ML estimates for materials that may not exist (not first-principles results):

[ML-r²SCAN] hexagonal BaSrCa2Cd2 (space group P6/mmm, No. 191): plasma frequency = 2.77 eV